Properties predicted by machine learning for materials that may not exist (not first-principles results)

Compound & Symmetry & System & Functional & Remark & Result \\
\hline
Nd$_{3}$TlO$_{6}$ & #2 & - & ML-r2SCANh & - & ε(0) 16.1 \\
MgSnF$_{6}$ (magnesium hexafluorostannate) & #149 & - & ML-r2SCAN & - & valence-band hole effective mass 10.8 m_e \\
Ce$_{6}$Mg$_{3}$Zr$_{12}$Cu$_{2}$Pd$_{16}$ & #166 & - & ML-r2SCAN & - & predicted energy band gap 0.00 eV \\
In4GeBi4 & P21 & - & ML-r2SCAN+rVV10 & - & plasma energy 4.06 eV \\
CaZnTi2O6 & C2/c & - & ML-HSE06 & - & predicted energy band gap 5.19 eV \\
Zn$_{2}$As$_{2}$O$_{7}$ (zinc pyroarsenate) & #15 & carbon atom occupying an arsenic lattice site (CAs) & ML-HSE06 & further charges may be stable & (0/-1) level relative to the valence band maximum 1.19 eV \\
Hg$_{0.5}$Zn$_{0.5}$S$_{0.0625}$Se$_{0.4375}$Te$_{0.5}$/Ga$_{0.9375}$In$_{0.0625}$Sb heterojunction on ZnTe(001) & - & - & ML-HSE06 + SOC & this method failed a lab check & conduction band offset of In$_{0.0625}$Ga$_{0.9375}$Sb with respect to Hg$_{0.5}$Zn$_{0.5}$S$_{0.0625}$Se$_{0.4375}$Te$_{0.5}$ 0.57 eV \\
Nb$_{2}$Co$_{7}$Rh$_{10}$N & #65 & - & ML-r2SCAN, quasi-harmonic to first order & - & r²SCAN orientation-averaged coefficient of linear thermal expansion at 300 K 9.7 ppm/°C \\
cubic MnSe (100)/orthorhombic BaTiO$_{3}$ (010), coincidence cell 2 & - & - & ML-r2SCAN+rVV10 & this method failed a lab check & work of separation 0.93 J/m2 \\
Gd$_{2}$H$_{4}$Te & #166 & - & ML-r2SCAN & - & electron effective mass m* 1.90 m_e \\
interface between Sn (100) and CoSi (110) & - & - & ML-r2SCAN+rVV10 & this method failed a lab check & work of separation 1.55 J/m2 \\
NbTc$_{6}$Al$_{5}$ & #71 & (001)-oriented surface & ML-BEEF-vdW, on RPBE's structures & - & O adsorption energy (BEEF-vdW) -0.85 eV \\
77.9SiO$_{2}$-16.3La$_{2}$O$_{3}$-5.8TiO$_{2}$ glass (mol%) & - & - & an ML model of a learned potential & - & density ρ 3.48 g/cc \\
Li$_{2}$AgAl$_{2}$ & #166 & (10$\bar{1}$1)-oriented surface & ML-r2SCAN & - & specific surface energy 0.84 J/m2 \\
Ba$_{0.39}$Al$_{0.33}$Si$_{0.28}$O$_{0.981}$N$_{0.31}$ glass & - & - & ML-r2SCAN with HSE06's shift & a learned potential made the glass; this method failed a lab check & predicted E$_{g}$ (Tauc) 4.20 eV \\
β-Al$_{1.25}$In$_{0.25}$Ga$_{0.5}$O$_{3}$/β-Ga$_{1.25}$Al$_{0.75}$O$_{3}$ heterojunction on β-AlGaO$_{3}$($\bar{2}$01) & - & - & an ML model of a dielectric-dependent hybrid + SOC & this method failed a lab check & conduction band offset of β-Al$_{0.75}$Ga$_{1.25}$O$_{3}$ with respect to β-Al$_{1.25}$In$_{0.25}$Ga$_{0.5}$O$_{3}$ -0.14 eV \\
Ba$_{6}$Mn$_{3}$Te$_{2}$Se$_{4}$F$_{6}$ & #9 & - & ML-HSE06 & - & predicted energy band gap 2.82 eV \\
HgTiTeO$_{6}$ & #149 & - & ML-HSE06 & - & predicted energy band gap 2.78 eV \\
Na4FeO3 & Cc & (110) surface & ML-r2SCAN & - & VBM depth below vacuum 2.01 eV \\
LaSn$_{3}$/Ge (110) metal-semiconductor junction & - & - & ML-r2SCAN & - & interfacial energy γ 0.33 J/m2 \\
AuSbO$_{4}$ & #88 & - & ML-HSE06 with spin-orbit coupling where it matters, averaged at 300 K, over all directions & - & avg. m$_{h}$* at the HSE06 level 3.8 m_e \\
Sr$_{0.5}$Ba$_{0.5}$HfO$_{3}$/KTaO$_{3}$ heterojunction on SrZr$_{0.5}$Hf$_{0.5}$O$_{3}$(001) & - & - & an ML model of a dielectric-dependent hybrid + SOC & this method failed a lab check & valence band offset of Ba$_{0.5}$Sr$_{0.5}$HfO$_{3}$ with respect to KTaO$_{3}$ -0.48 eV \\
SnTeO$_{4}$F$_{2}$ & #113 & - & ML-r2SCAN+rVV10 & - & valence-band hole effective mass 4.4 m_e \\
Pd$_{2}$AsS & #65 & - & ML-r2SCAN & - & bulk modulus 110 GPa \\
Li$_{6}$Ba$_{8}$Mg$_{2}$CF$_{23}$ & #44 & - & ML-HSE06 & - & predicted energy band gap 2.65 eV \\
TaN (11$\bar{2}$0) (P$\bar{6}$m2)/V$_{2}$SiC (0001) (P6$_{3}$/mmc) & - & - & ML-r2SCAN+rVV10 & this method failed a lab check & work of separation 4.89 J/m2 \\
CrPd & #189 & (10$\bar{1}$1)-oriented surface & an ML model of the study of adsorption in HSE06+D4 (starting from r2SCAN's structures) & - & HSE06+D4 adsorption energy of hydrogen -0.75 eV \\
Sr$_{3}$Ca$_{2}$Zn$_{10}$Mo$_{5}$N$_{20}$ & #2 & neutral missing nitrogen atom (VN), at the N-rich extreme & ML-r2SCAN & - & defect formation energy 2.06 eV \\
rhombohedral silver tantalate & #161 & - & ML-r2SCAN & - & valence-band hole effective mass 3.01 m_e \\
GdWN$_{3}$ & #33 & - & ML-HSE06, on the structure from r2SCAN & - & clamped-ion dielectric permittivity ε(∞) 10.0 \\
Ga$_{36}$Sc$_{11}$S$_{32}$Te$_{21}$ glass & - & - & ML-r2SCAN+D3 & a learned potential made the glass & formation energy E$_{f}$ -0.71 eV/atom \\
tetragonal Nb$_{5}$Si$_{3}$ (110)/tetragonal ZnSnP$_{2}$ (110) stack & - & - & ML-r2SCAN+rVV10 with HSE06 band edges & this method failed a lab check & E$_{c}$ − E$_{F}$ at the interface 0.96 eV \\